{"compound": "Mg₂MnGeAsRu(112)", "space_group": "Ibam, orthorhombic", "method": "ML-DFT (r2SCAN)", "γ_surf [J m-2]": 1.03}
{"compound": "Ag₆Ni(100)", "space_group": "Cmcm, orthorhombic", "method": "ML-DFT (r2SCAN)", "γ_surf [J m-2]": 1.07}
{"compound": "Y3InGa4Au6", "space_group": "P-4m2", "system": "(112) surface", "method": "ML-DFT-PBEsol", "γ_surf [J m-2]": 1.06}
{"compound": "pyrite-type Ir₃Te₈(11-20)", "space_group": "R-3, rhombohedral", "method": "ML-DFT (r2SCAN)", "γ_surf [J m-2]": 0.67}
{"compound": "LaTi3", "space_group": "P63/mmc", "system": "(10-13) surface", "method": "ML-DFT (r2SCAN)", "γ_surf [J m-2]": 1.26}
{"compound": "BaV₂As₂O(110)", "space_group": "P4/mmm, tetragonal", "method": "ML-DFT (LDA)", "γ_surf [J m-2]": 1.09}
{"compound": "Hf₆Rh₁₆Ge₇(100)", "space_group": "Fm-3m, cubic", "method": "ML-r2SCAN+rVV10", "γ_surf [J m-2]": 2.31}
{"compound": "SrIr₃O₆(001)", "space_group": "Cmcm, orthorhombic", "method": "ML-DFT (r2SCAN)", "γ_surf [J m-2]": 0.90}
{"compound": "Ta₃ZrN₄(100)", "space_group": "I4/mmm, tetragonal", "method": "ML-DFT-PBEsol", "γ_surf [J m-2]": 1.52}
{"compound": "YPd₆Cu₆(101)", "space_group": "Immm, orthorhombic", "method": "ML-DFT (r2SCAN)", "γ_surf [J m-2]": 1.57}
{"compound": "LiAgGa₂Te₄(001)", "space_group": "I-4, tetragonal", "method": "ML-r2SCAN+rVV10", "γ_surf [J m-2]": 0.53}
{"compound": "ZnGa₃ON₃(01-14)", "space_group": "P3m1, trigonal", "method": "ML-DFT (r2SCAN)", "γ_surf [J m-2]": 1.76}
{"compound": "ScTi₂V₄Au₃C₄(110)", "space_group": "P422, tetragonal", "method": "ML-DFT (r2SCAN)", "γ_surf [J m-2]": 1.87}
{"compound": "CeNiZn(11-21)", "space_group": "P-62m, hexagonal", "method": "ML-DFT (r2SCAN)", "γ_surf [J m-2]": 1.17}
{"compound": "Ce₅Ir₃O(0001)", "space_group": "P6₃/mcm, hexagonal", "method": "ML-DFT (r2SCAN)", "γ_surf [J m-2]": 0.98}
{"compound": "BiTiVO6", "space_group": "P312", "system": "(11-22) surface", "method": "ML-DFT (r2SCAN)", "γ_surf [J m-2]": 0.53}
{"compound": "KTlRe2O8", "space_group": "P21", "system": "(001) surface", "method": "ML-DFT (r2SCAN)", "γ_surf [J m-2]": 0.14}
{"compound": "Sc₃Rh₄Hg(01-18)", "space_group": "R-3m, rhombohedral", "method": "ML-DFT (r2SCAN)", "γ_surf [J m-2]": 1.69}
{"compound": "ZrFe10Si2", "space_group": "Immm", "system": "(105) surface", "method": "ML-DFT (r2SCAN)", "γ_surf [J m-2]": 2.36}
{"compound": "FrAs₄O₆I(11-21)", "space_group": "P6/mmm, hexagonal", "method": "ML-r2SCAN+rVV10", "γ_surf [J m-2]": 0.42}
{"compound": "NaAc₃GeTe₃(100)", "space_group": "Pm-3m, cubic", "method": "ML-r2SCAN+rVV10", "γ_surf [J m-2]": 0.55}
{"compound": "Np3Sc2V3Ge11", "space_group": "R-3m", "system": "(10-11) surface", "method": "ML-DFT-PBEsol", "γ_surf [J m-2]": 1.37}
{"compound": "Fe₅Pt(110)", "space_group": "Cmmm, orthorhombic", "method": "ML-DFT (r2SCAN)", "γ_surf [J m-2]": 2.43}
{"compound": "Zr₃Rh₂(110)", "space_group": "P4/mmm, tetragonal", "method": "ML-DFT (r2SCAN)", "γ_surf [J m-2]": 1.65}